Surrogate-model predictions

1. monoclinic HfO2, Cu in an interstitial position complexed with H in an interstitial position: ML-HSE (remark: shallow levels aren't counted) (2−/0) level relative to the valence band maximum 5.2 eV
2. alpha-quartz SiO2, substitutional P impurity at the Si site complexed with Cu in an interstitial position: ML-estimated HSE (remark: shallow levels aren't counted) (0/2+) level relative to the valence band maximum 3.85 eV
3. 4H-SiC (P63mc), B on C's site next to Cd on Si's site: ML-HSE (remark: shallow levels aren't counted) (0/+) level relative to the valence band maximum 0.26 eV
4. wurtzite AlN (P63mc), Mg on Al's site next to interstitial Fe: surrogate HSE (remark: shallow levels aren't counted) (0/+) level relative to the valence band maximum 1.83 eV
5. rutile GeO2, substitutional P impurity at the Ge site complexed with a substitutional Y impurity at the Ge site: ML-predicted HSE (remark: shallow levels aren't counted) (0/+) level relative to the valence band maximum 0.44 eV
6. zinc-blende InP (F-43m), La on In's site next to interstitial N: ML-predicted HSE (remark: shallow levels aren't counted) (0/+) level relative to the valence band maximum 0.56 eV
7. hexagonal La2O3 (P-3m1), C on La's site next to Se on O's site: estimated HSE (remark: shallow levels aren't counted) (−/+) level relative to the valence band maximum 4.02 eV
8. alpha-Al2O3, substitutional Mg impurity at the Al site complexed with Co in an interstitial position: ML-HSE (remark: shallow levels aren't counted) (−/0) level relative to the valence band maximum 7.12 eV
9. ordered Hf0.5Zr0.5O2 (Pc), substitutional Cd impurity at the Zr site complexed with a substitutional Lu impurity at the Zr site, ordered alloy: ML-HSE (remark: shallow levels aren't counted) (−/0) level relative to the valence band maximum 0.88 eV
10. MgO (Fm-3m), Na on Mg's site next to Nb on Mg's site: ML-HSE (remark: shallow levels aren't counted) (0/+) level relative to the valence band maximum 4.08 eV
11. cubic In2O3, Co in an interstitial position complexed with interstitial O: estimated HSE (remark: shallow levels aren't counted) (+/2+) level relative to the valence band maximum 1.31 eV
12. monoclinic ZrO2 (P21/c), P on Zr's site next to Ti on Zr's site: ML-HSE (remark: shallow levels aren't counted) (2−/0) level relative to the valence band maximum 4.27 eV